Provenance: each value below was estimated by a machine-learned model emulating the named method, and none was calculated or measured. Some random noise has been added.

At the estimated r2SCAN level, the dopant segregation energy for the Sn_Si substitutional defect where Hf5Ge3 meets Si(111) (remark: an idealized interface) is -0.5 eV.
With estimated r2SCAN, the segregation energy (minimum dopant energy over interface sites minus its energy within the semiconductor) for interstitial oxygen at the boundary between Si(001) and a film of a-Zr0.6Tm0.4O1.54N0.17 (remark: an idealized interface; a learned potential made the glass) is -1.00 eV.
Applied to a B–H defect pair (BGe–HSi) in zinc-blende Si0.5Ge0.5 (atomically ordered alloy), estimated HSE06 gives the binding energy of the complex (energy released on pairing) for neutral pair from neutral constituents as 0.28 eV.
In estimated HSE06, the association energy for neutral defects (positive = bound) associated with Ga on Al's site next to interstitial Au in zinc-blende AlAs (F-43m) is 0.29 eV.
For the segregation energy (energy change on moving the dopant from inside the semiconductor to its most stable interface site) of tin substituting for Si placed at the ZrC-on-Si(110) interface (remark: an idealized interface), estimated r2SCAN yields -0.6 eV.
For a film of Pb(111) on β-YF3-type YF3(111) with carbon at 8.4 atoms per nm² at the interface (remark: not checked against measurements), the relaxed work of separation (cost per unit area of detaching the film, with the impurity on the more favourable face) at the estimated r2SCAN level of theory is about 0.2 J m-2.
Estimated r2SCAN predicts the relaxed work of adhesion for the interface between Pb(001) and tugarinovite-type WO2(111) containing boron at an areal density of 1.8 nm^-2 (remark: not checked against measurements) to be about 0.6 J m-2.
With exchange and correlation described by estimated r2SCAN, the best-site segregation energy (interface minus semiconductor interior) for nitrogen on the Ge sublattice located at the Ge(110)/PtIn2 (relaxed from COD 9009697) boundary (remark: an idealized interface) is about -2.2 eV.
Note that the estimated HSE06 pairing energy (positive = bound) for neutral pair from neutral constituents for hydrogen on the carbon site paired with sulfur on the carbon site in 4H-SiC (P63mc, No. 186) is 3.3 eV.
According to estimated HSE06, the capture energy (drop in energy on adding one neutral interstitial to the neutral cluster) for the complex formed when the B_i defect joins a vacancy with four N on neighbouring lattice sites in α-germanium equals 3.9 eV.
The predicted dopant segregation energy (positive if the dopant prefers the semiconductor interior to every interface site) for one lithium atom in an interstitial position at the interface of a-Si0.9Ge0.1O2 on Si(001) (remark: an idealized interface; a learned potential made the glass), using estimated r2SCAN, is about -2.7 eV.
Next is Na on Si's site next to interstitial C in diamond cubic Si (Fd-3m), where estimated HSE06 puts the pair binding energy for neutral pair from neutral constituents (energy cost of separating the pair) at 3.42 eV.
The estimated r2SCAN result for the relaxed film-substrate work of separation of the In(101)/anti-anatase-type Mo2N(100) interface with 4.5 atoms/nm² of carbon (remark: not checked against measurements) is 0.34 J m-2.
The predicted interface segregation energy (lowest-energy interface site minus semiconductor bulk site) for the H_i defect at an interface site in the BaGe6 (relaxed from COD 4341768)/Si(110) stack (remark: an idealized interface), using estimated r2SCAN, is -0.4 eV.
